Q: What does an ML model of a dielectric-dependent hybrid + spin-orbit coupling give for an yttrium indium oxide/YLuO3 heterostructure, pseudomorphic on SrTiO3(001) (remark: this method failed a lab check)?
A: The electron barrier from the first layer into the second is 1.79 eV.

Task: estimate the ML model of a dielectric-dependent hybrid + spin-orbit coupling result for a sodium antimonate/PbSn0.5Ti0.5O3 heterostructure, pseudomorphic on Sr0.5Ca0.5SnO3(001) (remark: this method failed a lab check).
Answer: electron barrier from the first layer into the second 1.61 eV

Task: estimate the ML model of a dielectric-dependent hybrid + spin-orbit coupling result for a PbZr0.75Ti0.25O3/strontium stannate heterostructure, pseudomorphic on SrTiO3(001) (remark: this method failed a lab check).
Answer: electron barrier from the first layer into the second -0.07 eV

Task: estimate the ML model of a dielectric-dependent hybrid + spin-orbit coupling result for AgTa0.75Sb0.25O3/Ba0.5Sr0.5TiO3 on SrTiO3(001) (remark: this method failed a lab check).
Answer: electron barrier from the first layer into the second -0.26 eV

Q: What does an ML model of a dielectric-dependent hybrid + spin-orbit coupling give for a β-(Al0.125Ga0.875)2O3/β-(In0.25Ga0.75)2O3 heterostructure, pseudomorphic on β-Ga2O3(−201) (remark: this method failed a lab check)?
A: The electron barrier from the first layer into the second is -0.35 eV.

Task: estimate the ML model of a dielectric-dependent hybrid + spin-orbit coupling result for a β-Al1.25In0.25Ga0.5O3/β-(Al0.125Ga0.875)2O3 heterostructure, pseudomorphic on β-Al0.25In0.25Ga1.5O3(010) (remark: this method failed a lab check).
Answer: electron barrier from the first layer into the second -0.51 eV

Task: estimate the ML model of a dielectric-dependent hybrid + spin-orbit coupling result for a Sr0.5Pb0.5TiO3/Sr0.5Pb0.5Hf0.5Ti0.5O3 heterostructure, pseudomorphic on NdScO3(001) (remark: this method failed a lab check).
Answer: electron barrier from the first layer into the second 0.70 eV

Q: What does an ML model of a dielectric-dependent hybrid + spin-orbit coupling give for a lead titanate/BiAl0.25Sc0.75O3 heterostructure, pseudomorphic on KSbO3(001) (remark: this method failed a lab check)?
A: The electron barrier from the first layer into the second is 0.83 eV.

Q: What does an ML model of a dielectric-dependent hybrid + spin-orbit coupling give for a NaTa0.25Sb0.75O3/potassium niobate heterostructure, pseudomorphic on Ba0.5Pb0.5Sn0.5Ti0.5O3(001) (remark: this method failed a lab check)?
A: The electron barrier from the first layer into the second is -0.23 eV.

Task: estimate the ML model of a dielectric-dependent hybrid + spin-orbit coupling result for a SrSn0.25Ti0.75O3/Ba0.5Ca0.5TiO3 heterostructure, pseudomorphic on CaZr0.75Hf0.25O3(001) (remark: this method failed a lab check).
Answer: electron barrier from the first layer into the second -0.17 eV

Q: What does an ML model of a dielectric-dependent hybrid + spin-orbit coupling give for a β-(In0.25Ga0.75)2O3/β-(Al0.125Ga0.875)2O3 heterostructure, pseudomorphic on β-Al0.25In0.5Ga1.25O3(001) (remark: this method failed a lab check)?
A: The electron barrier from the first layer into the second is 0.34 eV.

Q: What does an ML model of a dielectric-dependent hybrid + spin-orbit coupling give for a β-(Al0.25Ga0.75)2O3/β-Al0.5In0.25Ga1.25O3 heterostructure, pseudomorphic on β-Al0.75Ga1.25O3(010) (remark: this method failed a lab check)?
A: The electron barrier from the first layer into the second is -0.31 eV.

Q: What does an ML model of a dielectric-dependent hybrid + spin-orbit coupling give for a sodium tantalate/potassium metaantimonate heterostructure, pseudomorphic on BaTiO3(001) (remark: this method failed a lab check)?
A: The electron barrier from the first layer into the second is -2.87 eV.

Q: What does an ML model of a dielectric-dependent hybrid + spin-orbit coupling give for a strontium titanate/Sr0.5Pb0.5Sn0.25Ti0.75O3 heterostructure, pseudomorphic on SrTiO3(001) (remark: this method failed a lab check)?
A: The electron barrier from the first layer into the second is -0.04 eV.

Q: What does an ML model of a dielectric-dependent hybrid + spin-orbit coupling give for a CaZr0.75Sn0.25O3/strontium titanate heterostructure, pseudomorphic on K0.5Na0.5NbO3(001) (remark: this method failed a lab check)?
A: The electron barrier from the first layer into the second is -2.27 eV.

Q: What does an ML model of a dielectric-dependent hybrid + spin-orbit coupling give for a Sr0.5Pb0.5Zr0.5Hf0.5O3/strontium titanate heterostructure, pseudomorphic on LaScO3(001) (remark: this method failed a lab check)?
A: The electron barrier from the first layer into the second is -1.36 eV.